Calculated results with some random noise added

AlN (aluminum nitride), V_{Al}-Ga_{Al}
functional: approximate hybrid DFT (HSE06)
remark: Ga_Al–v_Al can rearrange into a lower defect; v_Al can rearrange into a lower defect
E_bind (Ga_{Al}× + V_{Al}× -> (Ga_{Al}-V_{Al})×, energy cost of separating the pair): -0.06 eV

4H-silicon carbide (P6₃mc), P_{Si}-C_{Si}
functional: approximate hybrid DFT (HSE06)
E_bind (C_{Si}× + P_{Si}• -> (C_{Si}-P_{Si})•, energy cost of separating the pair): 0.1 eV

sapphire (alumina), Hᵢ-C_{O}
functional: approximate hybrid DFT (HSE06)
remark: C_O–H_i(+5) may not be converged; the host may rearrange around C_O–H_i(+5); C_O(+4) may not be converged
E_bind (C_{O}•••• + Hᵢ• -> (C_{O}-Hᵢ)•••••, energy cost of separating the pair): -0.89 eV

diamond (carbon), P_{C}-P_{C}
functional: approximate hybrid DFT (HSE06)
remark: P_C–P_C(0) has rearranged away from the named sites; the host may rearrange around P_C–P_C(0)
E_bind (neutral pair from neutral constituents, energy cost of separating the pair): 1.59 eV

alpha-quartz silica (P3₂21), Ga_{Si}-C_{O}
functional: approximate hybrid DFT (HSE06)
remark: C_O–Ga_Si(-3) may not be converged; C_O–Ga_Si can rearrange into a lower defect
E_bind (EF at the CBM, energy cost of separating the pair): -1.7 eV

m-hafnium oxide, Si_{Hf}-F_{O}
functional: approximate hybrid DFT (HSE06)
E_bind (F_{O}• + Si_{Hf}′ -> (F_{O}-Si_{Hf})×, energy cost of separating the pair): 0.41 eV

InGaZnO₄ (IGZO) (P2/m), W_{In}-Mg_{Zn}, ordered alloy
functional: approximate hybrid DFT (HSE06)
E_bind (Mg_{Zn}× + W_{In}•• -> (Mg_{Zn}-W_{In})••, energy cost of separating the pair): 0.21 eV

HfZrO₄ (HZO) (Pc), Oᵢ-F_{O}, ordered alloy
functional: approximate hybrid DFT (HSE06)
remark: the host may rearrange around F_O–O_i(-3)
E_bind (EF at the CBM, energy cost of separating the pair): 1.09 eV

diamond cubic Si (Fd-3m), Au on Si's site next to a vacancy of Si
functional: approximate hybrid DFT (HSE06)
remark: the host may rearrange around v_Si(-2)
E_bind (EF at the CBM, energy cost of separating the pair): 2.71 eV

CdTe (cadmium telluride), Hᵢ-As_{Te}
functional: approximate hybrid DFT (HSE06)
E_bind (As_{Te}′ + Hᵢ• -> (As_{Te}-Hᵢ)×, energy cost of separating the pair): 1.35 eV

β-gallium oxide (C2/m), Mg_{Ga}-F_{O}
functional: approximate hybrid DFT (HSE06)
E_bind (EF at the CBM, energy cost of separating the pair): 0.4 eV

bixbyite In2O3 (Ia-3), interstitial H next to interstitial O
functional: approximate hybrid DFT (HSE06)
E_bind (EF at midgap, energy cost of separating the pair): 0.27 eV

GaN (gallium nitride), O_{N}-Ge_{Ga}
functional: approximate hybrid DFT (HSE06)
E_bind (EF at the VBM, energy cost of separating the pair): -0.74 eV

rutile tin dioxide (P4₂/mnm), Ta_{Sn}-Ga_{Sn}
functional: approximate hybrid DFT (HSE06)
E_bind (neutral pair from neutral constituents, energy cost of separating the pair): 2.42 eV

bromellite (beryllium oxide), F_{O}-B_{Be}
functional: approximate hybrid DFT (HSE06)
remark: B_Be–F_O can rearrange into a lower defect
E_bind (B_{Be}• + F_{O}• -> (B_{Be}-F_{O})••, energy cost of separating the pair): -1.05 eV

Ge (germanium), Liᵢ-Si_{Ge}
functional: approximate hybrid DFT (HSE06)
E_bind (Si_{Ge}× + Liᵢ• -> (Si_{Ge}-Liᵢ)•, energy cost of separating the pair): -0.2 eV

wurtzite ZnO (P63mc), Ag on Zn's site next to Na on Zn's site
functional: approximate hybrid DFT (HSE06)
remark: a level of Na_Zn may be missing
E_bind (EF at the CBM, energy cost of separating the pair): -0.72 eV

monoclinic zirconia, V_{O}-Ta_{Zr}
functional: approximate hybrid DFT (HSE06)
E_bind (EF at the CBM, energy cost of separating the pair): 0.8 eV

beta-Si3N4 (P63/m), Al on Si's site next to Al on Si's site
functional: approximate hybrid DFT (HSE06)
E_bind (EF at the CBM, energy cost of separating the pair): -0.36 eV

rhombohedral LaAlO3 (R-3c), Sr on La's site next to Sr on La's site
functional: approximate hybrid DFT (HSE06)
E_bind (neutral pair from neutral constituents, energy cost of separating the pair): 0.47 eV

α-tin monoxide (P4/nmm), Hᵢ-Na_{Sn}
functional: approximate hybrid DFT (HSE06)
E_bind (Na_{Sn}′ + Hᵢ• -> (Na_{Sn}-Hᵢ)×, energy cost of separating the pair): 0.7 eV

zinc-blende GaAs (F-43m), Be on Ga's site next to Mg on Ga's site
functional: approximate hybrid DFT (HSE06)
E_bind (neutral pair from neutral constituents, energy cost of separating the pair): 0.02 eV